A fitted model's guesses for materials that may not exist (not calculations).

P-4m2 InGaP2(112) [zincblende (110)] on Pm-3m BaSnO3(110) / ML-r2SCAN+rVV10 (remark: this method failed a lab check) / work of separation: 1.43 J/m^2
interface of bismuth indate with potassium niobate (substrate: AgNbO3(001)) / an ML model of a dielectric-dependent hybrid + spin-orbit coupling (remark: this method failed a lab check) / valence band offset (BiInO3 relative to KNbO3): 0.76 eV
Na2FN2 (space group Ibam), (110) surface / ML-PBEsol / surface formation energy: 0.29 J/m^2
palmierite-type barium orthovanadate / ML-r2SCAN+rVV10, quasi-harmonic to first order / mean linear thermal expansion coefficient at 300 K from r2SCAN: 14.6 ppm/°C
lead(001)–rhombohedral perovskite-structured lanthanum aluminate (11−20) interface / ML-r2SCAN+rVV10 with HSE06 band edges / Φ_Bn: 1.46 eV
a-Ge–As–Te–Se (14 at.% Ge, 43 at.% As, 29 at.% Te and 14 at.% Se) / ML-HSE06 (remark: a learned potential made the glass) / predicted bandgap energy with band tails omitted: 1.56 eV
orthorhombic TaTeMo2 (space group No. 51) / ML-r2SCAN / intraband plasma frequency: 3.99 eV
gallium fluoride (10-14) contacted by titanium disilicide (001) (Cmcm) / ML-r2SCAN+rVV10 with HSE06 band edges (remark: this method failed a lab check) / Φ_Bn: 1.59 eV